Task: estimate the ML-r2SCAN result for BiMo₁₅W₁₆ (space group Immm).
Answer: formation energy from the elements 0.09 eV per atom

Q: What does ML-r2SCAN+U give for InV2O6 (space group P42nm)?
A: The formation energy from the elements is -2.25 eV per atom.

Q: What does ML-r2SCAN give for Sc3NiPb5 (space group C2/m)?
A: The formation energy from the elements is -0.31 eV per atom.

Task: estimate the ML-r2SCAN+rVV10 result for C13H13IO4S (space group P-1).
Answer: formation energy from the elements -0.21 eV per atom

Task: estimate the ML-r2SCAN result for Nb15Co6Si16Rh3 (space group Cmcm).
Answer: formation energy from the elements -0.71 eV per atom

Task: estimate the ML-r2SCAN+rVV10 result for Dy₄P₂Te (space group R3̄m).
Answer: formation energy from the elements -1.55 eV per atom

Task: estimate the ML-r2SCAN result for V₂SnCaO₈ (space group I4̄m2).
Answer: formation energy from the elements -2.55 eV per atom

Q: What does ML-r2SCANh give for InMg₁₅Si₁₆As₃₂ (space group I4̄)?
A: The formation energy from the elements is -0.39 eV per atom.

Task: estimate the ML-r2SCAN+rVV10 result for TeK₂Ag₃Bi₂ (space group R3̄m).
Answer: formation energy from the elements -0.31 eV per atom

Q: What does ML-r2SCAN+U+rVV10 give for NiCs₃Cl₅ (space group C2/m)?
A: The formation energy from the elements is -1.86 eV per atom.

Q: What does ML-r2SCAN+rVV10 give for ZrHCl2 (space group Cccm)?
A: The formation energy from the elements is -1.61 eV per atom.

Task: estimate the ML-PBEsol result for Y7RhZr8Se16 (space group Amm2).
Answer: formation energy from the elements -1.56 eV per atom